Approximate values from a learned model for known or invented materials (not simulated directly):

ML-r2SCAN predicts that Sr2YIr4Sn3 in Pmmm, No. 47 has a cohesive energy per atom with spin-orbit coupling (SOC) of 4.8 eV atom⁻¹.
ML-r2SCAN predicts that NiGe2P3 in Imm2, No. 44 has a cohesive energy per atom with spin-orbit coupling (SOC) of 3.9 eV atom⁻¹.
ML-r2SCAN predicts that Ba4Pt3Ir in Pmm2 has a cohesive energy per atom with spin-orbit coupling (SOC) of 4.3 eV atom⁻¹.
ML-r2SCAN+rVV10 gives NaTlMnTe2 in C2/m a cohesive energy per atom with spin-orbit coupling (SOC) of 2.8 eV atom⁻¹.
ML-r2SCAN predicts that MgZn3In2Ir4 in P4/mbm, No. 127 has a cohesive energy per atom with spin-orbit coupling (SOC) of 3.8 eV atom⁻¹.
ML-r2SCAN predicts that Ba4CaPt2Au22 in P2/m has a cohesive energy per atom with spin-orbit coupling (SOC) of 3.9 eV atom⁻¹.
ML-r2SCAN gives KNaLa4Ge2Te3 in P3m1, No. 156 a cohesive energy per atom with spin-orbit coupling (SOC) of 4.2 eV atom⁻¹.
ML-r2SCAN gives Fr2Sn(TeO3)2 in R-3m, No. 166 a cohesive energy per atom with spin-orbit coupling (SOC) of 3.7 eV atom⁻¹.
ML-r2SCAN+rVV10 gives Pd2S in I-42d, No. 122 a cohesive energy per atom with spin-orbit coupling (SOC) of 4.1 eV atom⁻¹.
ML-r2SCAN+rVV10 predicts that K2SrSnTe4 in I-42m, No. 121 has a cohesive energy per atom with spin-orbit coupling (SOC) of 3.1 eV atom⁻¹.
ML-r2SCAN+rVV10 predicts that Sb3PO3 in P-3 has a cohesive energy per atom with spin-orbit coupling (SOC) of 4.0 eV atom⁻¹.
ML-r2SCAN predicts that Mg3MnAg4Se4O4 in R-3m has a cohesive energy per atom with spin-orbit coupling (SOC) of 3.8 eV atom⁻¹.